Estimates for ideal, clean interfaces

{"formula": "L21 Co2FeSi(110)/hexagonal Ta2AlC(0001) interface", "xc": "estimated r2SCAN+rVV10", "work of interfacial separation [J m⁻²]": 5}
{"formula": "hexagonal Tb(0001)/rhombohedral RbNdS2(0001) interface", "xc": "estimated r2SCAN+rVV10", "remark": "this method failed a lab check: work of separation", "work of interfacial separation [J m⁻²]": 0}
{"formula": "Pm-3m TmIn3(111) on 4H SiC(0001)A", "xc": "estimated r2SCAN+rVV10", "remark": "this method failed a lab check: work of separation", "work of interfacial separation [J m⁻²]": 3.6}
{"formula": "Cu3Au(111) on a CrB-structured NbB(111) substrate", "xc": "estimated r2SCAN+rVV10", "remark": "this method has passed no lab check, and failed one on pairs that react", "work of separation (WoS) [J m⁻²]": 3.3}
{"formula": "B2 LiTl(110)/orthorhombic Si2CN4(100) interface", "xc": "estimated r2SCAN+rVV10", "remark": "this method failed a lab check: work of separation", "work of interfacial separation [J m⁻²]": 1.3}
{"formula": "hexagonal Ti(10-11)/cubic CoGa(110) interface", "xc": "estimated r2SCAN+rVV10", "work of interfacial separation [J m⁻²]": 4.2}
{"formula": "NaCl-type PaAs(100)/trirutile ZnSb2O6(100) interface", "xc": "estimated r2SCAN+rVV10", "remark": "this method failed a lab check: work of separation", "work of interfacial separation [J m⁻²]": 4.1}
{"formula": "Fd-3m ScNi2(110) on Fm-3m Cs2PtCl6(100)", "xc": "estimated r2SCAN+rVV10", "remark": "this method failed a lab check: work of separation", "work of interfacial separation [J m⁻²]": 0.6}
{"formula": "Zn(0001) on ZrN(001) (rock salt structure)", "xc": "estimated r2SCAN+rVV10", "remark": "this method has passed no lab check, and failed one on pairs that react", "work of separation (WoS) [J m⁻²]": 1.7}
{"formula": "D0a Cu3Al(100)/orthorhombic GeSe(100) interface", "xc": "estimated r2SCAN+rVV10", "remark": "this method failed a lab check: work of separation", "work of interfacial separation [J m⁻²]": 1}
{"formula": "I41/a CaMoO4(001) on Pnma NaMgF3(010)", "xc": "estimated r2SCAN+rVV10", "work of interfacial separation [J m⁻²]": 1.3}
{"formula": "orthorhombic PtSi(101)/hexagonal Ru(0001) interface", "xc": "estimated r2SCAN+rVV10", "work of interfacial separation [J m⁻²]": 3.7}
{"formula": "Cmcm Y3Ge4(001) on I41md TaP(103)", "xc": "estimated r2SCAN+rVV10", "work of interfacial separation [J m⁻²]": 1.9}
{"formula": "orthorhombic Ag2SO4(011)/pyrochlore Gd2Ti2O7(110) interface", "xc": "estimated r2SCAN+rVV10", "work of interfacial separation [J m⁻²]": 1}
{"formula": "anosovite-type Ta3N5(001)/orthorhombic BiTaO4(010) interface", "xc": "estimated r2SCAN+rVV10", "work of interfacial separation [J m⁻²]": 1.5}
{"formula": "tetragonal Ba2Nb5O9(001)/rhombohedral AlF3(11-20) interface", "xc": "estimated r2SCAN+rVV10", "remark": "this method failed a lab check: work of separation", "work of interfacial separation [J m⁻²]": 1.1}
{"formula": "cubic LuMg(111)/4H SiC(0001)A interface", "xc": "estimated r2SCAN+rVV10", "remark": "this method failed a lab check: work of separation", "work of interfacial separation [J m⁻²]": 4.4}
{"formula": "hexagonal Nb5N6(0001)/rhombohedral Bi(0001) interface", "xc": "estimated r2SCAN+rVV10", "work of interfacial separation [J m⁻²]": 1.5}
{"formula": "Ag(111) on a Si3N4(0001) (α-silicon nitride type) substrate", "xc": "estimated r2SCAN+rVV10", "remark": "this method failed its lab check", "work of separation (WoS) [J m⁻²]": 0.8}
{"formula": "Ag(001) on a MnP-structured NiGe(210) substrate", "xc": "estimated r2SCAN+rVV10", "remark": "this method has passed no lab check, and failed one on pairs that react", "work of separation (WoS) [J m⁻²]": 1.9}
{"formula": "Os(0001) on CaZrO3(001) (orthorhombic perovskite structure)", "xc": "estimated r2SCAN+rVV10", "remark": "this method failed a lab check: a work of adhesion's change between two substrates", "work of separation (WoS) [J m⁻²]": 1.7}
{"formula": "antiperovskite Ti3AlC(111)/body-centered cubic Na(110) interface", "xc": "estimated r2SCAN+rVV10", "work of interfacial separation [J m⁻²]": 1.6}
{"formula": "tetragonal TaAs(103)/orthorhombic CaTiO3(100) interface", "xc": "estimated r2SCAN+rVV10", "remark": "this method failed a lab check: work of separation", "work of interfacial separation [J m⁻²]": 0.9}
{"formula": "Pm-3m MgPd(111) on Fddd TiGe2(111)", "xc": "estimated r2SCAN+rVV10", "work of interfacial separation [J m⁻²]": 2.7}
{"formula": "skutterudite CoSb3(110)/cubic PbSe(110) interface", "xc": "estimated r2SCAN+rVV10", "work of interfacial separation [J m⁻²]": 1}
{"formula": "I4/mcm Mo2B(001) on Fm-3m Rh(100)", "xc": "estimated r2SCAN+rVV10", "work of interfacial separation [J m⁻²]": 6.3}
{"formula": "CaF2-type NiSi2(110)/tetragonal CuInS2(110) interface", "xc": "estimated r2SCAN+rVV10", "remark": "this method failed a lab check: work of separation", "work of interfacial separation [J m⁻²]": 1.3}
{"formula": "tetragonal TiAl(101)/cubic Ir(110) interface", "xc": "estimated r2SCAN+rVV10", "work of interfacial separation [J m⁻²]": 5.5}
{"formula": "orthorhombic Zr2Se(010)/GaSe(0001) (P6_3/mmc) interface", "xc": "estimated r2SCAN+rVV10", "remark": "this method failed a lab check: work of separation", "work of interfacial separation [J m⁻²]": 1.2}
{"formula": "trigonal Er2O2Se(0001)/triclinic Bi4O7(010) interface", "xc": "estimated r2SCAN+rVV10", "work of interfacial separation [J m⁻²]": 0.7}
{"formula": "hexagonal SrIn2P2(10-10)/tetragonal AlInAs2(100) [zincblende (110)] interface", "xc": "estimated r2SCAN+rVV10", "work of interfacial separation [J m⁻²]": 0.9}
{"formula": "orthorhombic perovskite NaMgF3(010)/cubic GaP(110) interface", "xc": "estimated r2SCAN+rVV10", "work of interfacial separation [J m⁻²]": 0.4}